Machine-learning estimates for possibly hypothetical materials

[ML-r2SCAN meta-GGA] Sr2YZnIr (P4/mmm, #123): minimum unscreened plasma frequency = 2.66 eV
[ML-r2SCAN meta-GGA] SrBi3O4Br3 (I4mm, #107): r2SCAN band gap without spin-orbit coupling = 1.37 eV
[ML-r2SCAN meta-GGA] Ir2In2B (Immm): Debye temperature θD = 299 K
[ML-r2SCAN meta-GGA] BaVSbO6 (P-31c): vibrational Helmholtz energy A_vib at 298 K = 37 meV atom⁻¹
[ML-r2SCAN meta-GGA] MgNb3O6 (P6_3/mcm, #193): minimum unscreened plasma frequency = 0.83 eV
[ML-r2SCAN meta-GGA] Cu5Ag6Ge (P-3m1, #164): cohesive energy per atom = 3.31 eV/atom
[ML-r2SCAN+rVV10] In6H8RbN4O3 (P-1): hole DOS effective mass = 4.0 m_e
[ML-r2SCAN+U] KCa5Mg2TlO12 (Cc): estimated Eg (with SOC) = 2.38 eV